Predictions of a model fitted to DFT for real and hypothetical materials.

the cubic K2SiF6(111)/tetragonal SnF4(001) interface was studied in ML-r2SCAN+rVV10 with HSE06 band edges, where its valence offset (film less substrate) equals 2.8 eV.
P63/mmc WS2(0001) on P-3m1 Pd3P2S8(0001) was studied in ML-r2SCAN+rVV10 with HSE06 band edges, where its valence offset (film less substrate) equals 1.7 eV.
Within ML-r2SCAN+rVV10 with HSE06 band edges, the cubic AlP(110)/cubic Rb2O(111) interface, lattice match 2 is found to have a valence offset (film less substrate) of -1.3 eV.
Fm-3m NaH(100) on P-3m1 PtS2(0001) was studied in ML-r2SCAN+rVV10 with HSE06 band edges, where its valence offset (film less substrate) equals 0.2 eV.
P3121 BaZnO2(10-10) on F-43m SiC(100) was studied in ML-r2SCAN+rVV10 with HSE06 band edges, where its valence offset (film less substrate) equals -1.6 eV.
Within ML-r2SCAN+rVV10 with HSE06 band edges, the orthorhombic AlGaN2(100) [wurtzite (11-20)]/tetragonal ZrO2(101) interface is found to have a valence offset (film less substrate) of 1.7 eV.
the rhombohedral TlSbTe2(0001)/cubic Ge(111) interface was studied in ML-r2SCAN+rVV10 with HSE06 band edges, where its valence offset (film less substrate) equals -0.1 eV.
Within ML-r2SCAN+rVV10 with HSE06 band edges, I-42d AgGaSe2(101) on P-4m2 InAlP2(100) [zincblende (110)] is found to have a valence offset (film less substrate) of 0.1 eV.
the tetragonal TeO2(110)/tetragonal CuGaSe2(110) interface was studied in ML-r2SCAN+rVV10 with HSE06 band edges, where its valence offset (film less substrate) equals -1.8 eV.
Within ML-r2SCAN+rVV10 with HSE06 band edges, the cubic NaBr(110)/c-BN(110) interface is found to have a valence offset (film less substrate) of 0.4 eV.
Pnnm RuSb2(010) on P42/mnm ZnF2(101) was studied in ML-r2SCAN+rVV10 with HSE06 band edges, where its valence offset (film less substrate) equals 4.0 eV.
the orthorhombic Sr3GeO(010)/cubic Rb2TeCl6(100) interface, lattice match 2 was studied in ML-r2SCAN+rVV10 with HSE06 band edges, where its valence offset (film less substrate) equals 2.8 eV.
Within ML-r2SCAN+rVV10 with HSE06 band edges, the trigonal HfS2(0001)/trigonal CaMg2Sb2(0001) interface is found to have a valence offset (film less substrate) of -1.7 eV.
Within ML-r2SCAN+rVV10 with HSE06 band edges, P-4m2 InGaSb2(100) [zincblende (110)] on I-42d CuBSe2(101), fit 2 is found to have a valence offset (film less substrate) of 0.6 eV.
the cubic RbF(100)/tetragonal Na2HgO2(001) interface, lattice match 2 was studied in ML-r2SCAN+rVV10 with HSE06 band edges, where its valence offset (film less substrate) equals -3.3 eV.
the trigonal La2O3(0001)/perovskite SrBiO3(010) interface was studied in ML-r2SCAN+rVV10 with HSE06 band edges, where its valence offset (film less substrate) equals -1.3 eV.
the cubic CdSe(110)/orthorhombic LaInO3(100) interface was studied in ML-r2SCAN+rVV10 with HSE06 band edges, where its valence offset (film less substrate) equals 1.4 eV.
Ia-3d Y3Al5O12(110) on P42/mnm NiF2(100) was studied in ML-r2SCAN+rVV10 with HSE06 band edges, where its valence offset (film less substrate) equals 0.8 eV.
the tetragonal GeO2(100)/rhombohedral MoS2(0001) interface was studied in ML-r2SCAN+rVV10 with HSE06 band edges, where its valence offset (film less substrate) equals -3.5 eV.
Within ML-r2SCAN+rVV10 with HSE06 band edges, the rock-salt NaI(100)/orthorhombic MgTe2O5(110) interface is found to have a valence offset (film less substrate) of 0.0 eV.
the orthorhombic ScAlN2(010) [wurtzite (10-10)]/tetragonal PbTiO3(100) interface was studied in ML-r2SCAN+rVV10 with HSE06 band edges, where its valence offset (film less substrate) equals 0.5 eV.
Within ML-r2SCAN+rVV10 with HSE06 band edges, the trigonal MgCl2(0001)/cubic CaO(100) interface is found to have a valence offset (film less substrate) of -4.0 eV.
Within ML-r2SCAN+rVV10 with HSE06 band edges, the rhombohedral Al6Ge5(10-11)/tetragonal PbTiO3(100) interface is found to have a valence offset (film less substrate) of 2.5 eV.
Within ML-r2SCAN+rVV10 with HSE06 band edges, Pmmn CrSBr(001) on R-3m Bi2Te2Se(0001) is found to have a valence offset (film less substrate) of -1.4 eV.
P63mc CdSe(0001)B on F-43m BN(111)B was studied in ML-r2SCAN+rVV10 with HSE06 band edges, where its valence offset (film less substrate) equals 0.3 eV.
Within ML-r2SCAN+rVV10 with HSE06 band edges, the cubic SrF2(111)/orthorhombic ZrGeTe4(010) interface is found to have a valence offset (film less substrate) of -4.8 eV.
the rhombohedral Bi2GeTe4(0001)/rock-salt LiI(111) interface was studied in ML-r2SCAN+rVV10 with HSE06 band edges, where its valence offset (film less substrate) equals 0.6 eV.
the tetragonal CaHCl(001)/tetragonal BaTiO3(100) interface was studied in ML-r2SCAN+rVV10 with HSE06 band edges, where its valence offset (film less substrate) equals -0.7 eV.
the rhombohedral Sb2Te3(0001)/cubic BaS(100) interface was studied in ML-r2SCAN+rVV10 with HSE06 band edges, where its valence offset (film less substrate) equals 0.6 eV.
the cubic PtP2(100)/cubic SiGe(110) interface was studied in ML-r2SCAN+rVV10 with HSE06 band edges, where its valence offset (film less substrate) equals -0.6 eV.
Within ML-r2SCAN+rVV10 with HSE06 band edges, the orthorhombic Sc2S3(001)/cubic Y2O3(110) interface is found to have a valence offset (film less substrate) of 2.0 eV.
the orthorhombic SiS2(010)/orthorhombic FeSe2(010) interface was studied in ML-r2SCAN+rVV10 with HSE06 band edges, where its valence offset (film less substrate) equals -1.6 eV.